Machine-learning estimates, not calculations

Task: estimate the ML-estimated HSE result for Al on C's site next to interstitial Li in C (space group Fd-3m).
Answer: binding energy (positive if they attract) (between neutral defects) 5.63 eV

Task: estimate the ML-predicted HSE result for As on Ga's site next to Si on O's site in β-Ga2O3 (space group C2/m).
Answer: binding energy (positive if they attract) (As_Ga(+2) + Si_O(+2) → As_Ga–Si_O(+4)) -0.11 eV

Task: estimate the ML-estimated HSE result for N on C's site next to Ta on C's site in 4H-SiC (space group P63mc).
Answer: binding energy (positive if they attract) (N_C(+1) + Ta_C(+1) → N_C–Ta_C(+2)) -0.12 eV

Task: estimate the ML-predicted HSE result for a complex of Zn-site B and Zn-site Al in zinc-blende ZnS.
Answer: binding energy (positive if they attract) (Al_Zn(+1) + B_Zn(+1) → Al_Zn–B_Zn(+2)) -0.32 eV

Q: What does estimated HSE give for Zr on Ce's site next to a vacancy of Ce in ceria (CeO2) (space group Fm-3m)?
A: The binding energy (positive if they attract) (Zr_Ce(0) + v_Ce(0) → Zr_Ce–v_Ce(0)) is 0.52 eV.

Q: What does estimated HSE give for the Ni(i)–Na(i) center in diamond cubic Si?
A: The binding energy (positive if they attract) (Fermi level at the valence band's top) is 0.06 eV.

Q: What does estimated HSE give for the Fe(i)–Sn(Al) center in wurtzite AlN (space group P6_3mc)?
A: The binding energy (positive if they attract) (Sn_Al(+1) + Fe_i(+1) → Sn_Al–Fe_i(+2)) is -0.6 eV.

Task: estimate the ML-estimated HSE result for the Ta(Hf)–Be(Hf) center in o-HfO2 (space group Pca2_1).
Answer: binding energy (positive if they attract) (Fermi level at the conduction band's bottom) -1 eV

Q: What does surrogate HSE give for the Sc(Si)–Al(Si) center in zircon (O4SiZr)?
A: The binding energy (positive if they attract) (Al_Si(0) + Sc_Si(+1) → Al_Si–Sc_Si(+1)) is 0.61 eV.

Task: estimate the ML-estimated HSE result for the Se(N)–Sc(Ga) center in wurtzite GaN (space group P6_3mc).
Answer: binding energy (positive if they attract) (Fermi level at the conduction band's bottom) -0.03 eV

Q: What does ML-predicted HSE give for the Zr(Sc)–La(Sc) center in cubic O3Sc2 (space group Ia-3)?
A: The binding energy (positive if they attract) (La_Sc(0) + Zr_Sc(+1) → La_Sc–Zr_Sc(+1)) is 0.08 eV.

Q: What does ML-predicted HSE give for the Nb(In)–Hf(In) center in GaInO4Zn (space group P2/m) (ordered alloy)?
A: The binding energy (positive if they attract) (between neutral defects) is -0.32 eV.

Q: What does estimated HSE give for the Mg(B)–F(N) center in hexagonal BN?
A: The binding energy (positive if they attract) (between neutral defects) is 5.03 eV.

Q: What does surrogate HSE give for As on Ge's site next to interstitial vanadium (V, which isn't a vacancy) in rutile GeO2 (space group P42/mnm)?
A: The binding energy (positive if they attract) (As_Ge(+1) + vanadium_i(+3) → As_Ge–vanadium_i(+4)) is -0.87 eV.

Task: estimate the ML-predicted HSE result for C on Zn's site next to Nb on Zn's site in ZnTe (space group F-43m).
Answer: binding energy (positive if they attract) (Fermi level at the conduction band's bottom) 0.05 eV

Q: What does ML-estimated HSE give for the Be(i)–Cl(Se) center in cubic SeZn?
A: The binding energy (positive if they attract) (Cl_Se(+1) + Be_i(+2) → Cl_Se–Be_i(+3)) is -0.8 eV.

Task: estimate the ML-HSE result for the Te(O)–Sc(In) center in cubic In2O3.
Answer: binding energy (positive if they attract) (Sc_In(0) + Te_O(+4) → Sc_In–Te_O(+4)) 0.69 eV

Q: What does ML-estimated HSE give for Ag on La's site next to Al on O's site in rhombohedral LaAlO3 (space group R-3c)?
A: The binding energy (positive if they attract) (Ag_La(0) + Al_O(+5) → Ag_La–Al_O(+5)) is 2.05 eV.

Task: estimate the ML-estimated HSE result for Ca on Hf's site next to N on O's site in HfZrO4 (space group Pc) (an ordered alloy).
Answer: binding energy (positive if they attract) (Ca_Hf(-2) + N_O(+3) → Ca_Hf–N_O(+1)) 1.57 eV

Q: What does estimated HSE give for the Fe(i)–As(O) center in wurtzite OZn?
A: The binding energy (positive if they attract) (between neutral defects) is 1.88 eV.

Task: estimate the ML-estimated HSE result for Ca on Ga's site next to F on As's site in zinc-blende GaAs (space group F-43m).
Answer: binding energy (positive if they attract) (Fermi level at the conduction band's bottom) 1.28 eV

Task: estimate the surrogate HSE result for interstitial Be next to interstitial O in diamond-cubic Ge (space group Fd-3m).
Answer: binding energy (positive if they attract) (between neutral defects) 0.67 eV

Task: estimate the estimated HSE result for Si on O's site next to a vacancy of Zr in monoclinic ZrO2 (space group P21/c).
Answer: binding energy (positive if they attract) (between neutral defects) 9.39 eV

Task: estimate the estimated HSE result for the Fe(i)–Cl(O) center in A-La2O3.
Answer: binding energy (positive if they attract) (Cl_O(+1) + Fe_i(+4) → Cl_O–Fe_i(+5)) -0.25 eV

Task: estimate the ML-estimated HSE result for F on O's site next to interstitial K in alpha-Al2O3 (space group R-3c).
Answer: binding energy (positive if they attract) (F_O(-1) + K_i(-1) → F_O–K_i(-2)) 1.42 eV

Q: What does ML-HSE give for the Mg(Si)–Ca(Si) center in α-quartz O2Si (space group P3_221)?
A: The binding energy (positive if they attract) (Fermi level at the valence band's top) is 1.3 eV.

Task: estimate the ML-predicted HSE result for the O(i)–Y(W) center in 2H-S2W.
Answer: binding energy (positive if they attract) (Y_W(-2) + O_i(0) → Y_W–O_i(-2)) 0.49 eV

Q: What does ML-estimated HSE give for the Cu(i)–C(i) center in anatase O2Ti (space group I4_1/amd)?
A: The binding energy (positive if they attract) (C_i(+4) + Cu_i(+1) → C_i–Cu_i(+5)) is -0.01 eV.

Q: What does ML-HSE give for the N(Sb)–In(Ga) center in zinc blende GaSb (space group F-43m)?
A: The binding energy (positive if they attract) (In_Ga(0) + N_Sb(0) → In_Ga–N_Sb(0)) is 0.32 eV.

Task: estimate the ML-estimated HSE result for B on In's site next to interstitial Na in zinc-blende InP (space group F-43m).
Answer: binding energy (positive if they attract) (between neutral defects) 0.01 eV

Task: estimate the estimated HSE result for the Si(B)–N(As) center in cubic AsB.
Answer: binding energy (positive if they attract) (N_As(0) + Si_B(+1) → N_As–Si_B(+1)) 0.62 eV

Task: estimate the ML-predicted HSE result for the C(i)–P(Si) center in N2OSi2 (space group Cmc2_1).
Answer: binding energy (positive if they attract) (Fermi level at the valence band's top) -1.58 eV